compound, symmetry, system, theory, VBM depth below vacuum [eV]
AlRuO4, I41md, (100) surface, ML-r2SCAN meta-GGA, 6.93
K5AuO2Br2, Pbam, (121) surface, ML-r2SCAN meta-GGA, 2.98
Mn2Ba10Te3S9 (001) surface, P21, -, ML-r2SCAN+rVV10, 3.85
ULu2Ce2O10 (01-15) surface, R-3m, -, ML-r2SCAN meta-GGA, 6.50
CsSbO3 (10-10) surface, P63/mmc, -, ML-r2SCAN+rVV10, 4.80
FrZnSb, F-43m, (110) surface, ML-r2SCAN meta-GGA, 2.94
ZrRb2O3 (010) surface, Cmcm, -, ML-r2SCAN meta-GGA, 3.58
CsSrPbO4H (10-1) surface, P21, -, ML-r2SCAN meta-GGA, 4.40
RuAg3F7 (010) surface, Cm, -, ML-r2SCAN meta-GGA, 6.29
HgF2·2H2O (100) surface, I-4m2, -, ML-r2SCAN+rVV10, 7.89
AlScMgO4 (001) surface, P2/m, -, ML-r2SCAN+rVV10, 7.03
NbMg2SbN4 (010) surface, Pc, -, ML-r2SCAN meta-GGA, 4.40